Estimates for ideal, clean interfaces

Compound & Functional & Remark & Ideal work of separation [J/m^2] \\
\hline
rutile RuO2(110) on top of cubic AgCl(100) & ML-predicted r2SCAN+rVV10 & this method failed a lab check: work of separation & 0.84 \\
P-3m1 Ba5Ta4O15(0001) on Fm-3m CaSe(100) & ML-predicted r2SCAN+rVV10 & - & 0.44 \\
CsCl-type HoHg(111) on top of hexagonal WB2(0001) & ML-predicted r2SCAN+rVV10 & - & 3.59 \\
I4/mmm Pt2Si(101) on Fd-3m YNi2(100) & ML-predicted r2SCAN+rVV10 & - & 3.24 \\